Estimates from a network trained on simulations for materials that may not exist (not calculations).

| crystal | theory | remark | low-frequency dielectric constant |
|---|---|---|---|
| a-Si–Al–O–N (27.9 at.% Si, 13.1 at.% Al, 25.9 at.% O and 33 at.% N) | ML-DFT-r2SCAN | a learned potential made the glass | 7.8 |